Estimates, from a fitted model

# ML-estimated electrical resistivity [μΩ-cm]
CsSi7, 99
TlAg3, 8.3
Sr(PtGe)2, 52
NdPt2B2C (I4/mmm, No. 139), 102
Mn4O, 165
Zr3SiC2, 36.2
Al1.84Pb0.16Cu, 15.1
RuSb2Ge, 98
HoRu2As2, 67
BaNbS3 (P6_3/mmc, No. 194), 279
EuTlCo, 99
Rb2InAu, 56
Li2AlIr, 9.9
CdB2 (P6/mmm), 15.5
Nb4H5Rh, 40.0
Y2Sb, 122
Zn5Fe2, 53
Co2SrGe (Fm-3m, No. 225), 94
GdCo9Hg4, 69
Hf2Sb7Pt12, 170
Hf3BPb, 52
Ga4CeLa2, 191
MgB1.82C0.18, 20.3
Pt0.96Ni0.04, 13.0